Estimated by a model fitted to DFT

Compound & System & Functional & Remark & Transition level for +1/0 relative to the VBM [eV] \\
\hline
α-Al2O3 & nearest-neighbour configuration of P occupying one Al site and Ag substituting for Al & ML-predicted HSE06 & shallow levels aren't counted & 1.41 \\